Estimated by a model fitted to DFT

Crystal, Functional, Remark, Work of separation [J/m²]
InAs(111)A/cubic C(111) interface, ML-estimated r2SCAN+rVV10, -, 2.78
Nb3Sn(110)/hexagonal NbN(10-10) interface, ML-estimated r2SCAN+rVV10, -, 3.81
Ti2GaN(0001)/TiB2(0001) interface, ML-estimated r2SCAN+rVV10, -, 8.38
CsN3(100)/trigonal La2O3(0001) interface, ML-estimated r2SCAN+rVV10, -, 0.51
P63/mmc Mg(10-10) on P63/mmc Ti2GaN(10-11), ML-estimated r2SCAN+rVV10, -, 1.84
Ti3InN(110)/RuSe2(100) interface, ML-estimated r2SCAN+rVV10, this method failed a lab check: work of separation, 3.35
C2/m TaSb2(20-1) on P63mc CdSe(11-20), ML-estimated r2SCAN+rVV10, this method failed a lab check: work of separation, 0.45
YB2(10-11)/CaF2(111) interface, ML-estimated r2SCAN+rVV10, this method failed a lab check: work of separation, 0.84
YCu5(10-10)/PtS(101) interface, ML-estimated r2SCAN+rVV10, this method failed a lab check: work of separation, 2.87
Sb2Te(0001)/Y3TaO7(110) interface, ML-estimated r2SCAN+rVV10, this method failed a lab check: work of separation, 0.39
RuAl(100)/NdAlO3(01-12) interface, ML-estimated r2SCAN+rVV10, this method failed a lab check: work of separation, 1.88
Hf(0001) in contact with HfGeO4(112) (scheelite structure), ML-estimated r2SCAN+rVV10, this method failed a lab check: a work of adhesion's change between two substrates, 3.42